Formula; Symmetry; Functional; Effective hole mass [m0]
triclinic Pb16H19NO2S; P-1; ML-r2SCAN+rVV10; 0.95